Estimates, from a fitted model

For each compound: ML-estimated mean atomic volume [Å³ per atom]; ML-estimated thermal conductivity [W/(cm K)]; ML-estimated bulk modulus [GPa]
Co$_{2}$SbS$_{2}$ (P2$_{1}$/m) | 15.94, 0.0357, 103
Li$_{0.75}$Ag$_{0.25}$H$_{4}$CN$_{3}$ | 9.01, 0.0152, 23.3
VZnBaSb$_{2}$O$_{9}$ | 13.69, 0.0155, 86
Mg$_{2}$BaF$_{6}$ | 13.30, 0.0252, 66
In$_{2}$Al$_{7}$K$_{3}$Sb$_{8}$As$_{2}$ | 29.4, 0.0153, 32.4
CoHf$_{3}$K$_{6}$Si$_{5}$O$_{20}$ | 14.07, 0.0242, 94
CdLaN | 20.2, 0.0441, 76
Ti$_{4}$Cu$_{2}$Ge$_{4}$Pt | 15.17, 0.0420, 151
CuSc$_{2}$ | 19.83, 0.120, 74
La2YCrO6 (R-3c) | 13.31, 0.0265, 157
Sr$_{4}$SiBi$_{6}$ | 33.4, 0.0405, 37.5
In$_{6}$Tl$_{2}$PrRbS$_{12}$ | 25.1, 0.0075, 37.8
YbSr$_{3}$B$_{3}$O$_{9}$ | 12.55, 0.0302, 96
TmTa2Bi4BrO12 | 14.91, 0.0081, 85
MoO5 | 15.36, 0.0259, 16.8
Sn$_{2}$CsI$_{5}$ | 41.6, 0.00368, 12.0
Mn$_{2}$Si | 11.91, 0.092, 153
Ta$_{6}$Ca$_{3}$Si$_{4}$O$_{26}$ (P$\bar{6}$2m) | 12.87, 0.0266, 93
Ag$_{2}$CsAs$_{3}$O$_{6}$ (P2$_{1}$/c) | 18.02, 0.0090, 26.3
K$_{2}$SMoI$_{2}$O$_{12}$ | 15.65, 0.0090, 29.2
V$_{7}$Ba$_{11}$O$_{28}$ | 15.91, 0.0194, 71
NbSe$_{1.9}$S$_{0.1}$ | 21.6, 0.0353, 49.4
As$_{4}$Se$_{5}$ | 26.7, 0.0125, 14.8
LaGeBiO5 | 14.62, 0.0169, 100